Formula; Space group; Method; Lowest plasmon [eV]
Hf2 Sn10 Zr3; P63/mmc, No. 194; ML-r2SCAN; 15.2
Ga10 Mg5 Ni2 Zn7; I4/mcm, No. 140; ML-r2SCAN; 13.5
Ir2 Ni1 Pd1 Ta2 Zn2; P-4m2, No. 115; ML-r2SCAN; 16.0
Cu1 Sb9 Sc2; P4/mmm, No. 123; ML-r2SCAN; 15.7
Ga1 La3 Ni2 Rh6 Si8; P4/mmm, No. 123; ML-r2SCAN; 16.4
In1 Sc4 Zn3; R-3m, No. 166; ML-r2SCAN; 13.2
Ge6 Ni6 Pt3 Se22; P4/mmm, No. 123; ML-r2SCAN; 19.6
Co2 Mg3 Zr3; Cmcm, No. 63; ML-r2SCAN; 14.4
Eu1 O10 U4; I4/mmm, No. 139; ML-r²SCAN+U; 11.3
Pt3Ru4Ga4; I-43m; ML-r2SCAN; 19.0
Ti3Nb3Cd5Ru2Se5; P-62m; ML-r2SCAN; 16.5
Am1 O4 Ra1 V1; I4mm, No. 107; ML-r²SCAN+U; 6.1
Al2 As1 Ba3 Fe1 Ga2; C2/m, No. 12; ML-r2SCAN; 11.0
As4 Sc12 Si1 Zn1; P-62m, No. 189; ML-r2SCAN; 15.8
Mg4 Ni1 Rh1; P4/mmm, No. 123; ML-r2SCAN; 12.6
O3 Sb1 Se2 Y6; C2/m, No. 12; ML-r²SCAN+rVV10; 14.8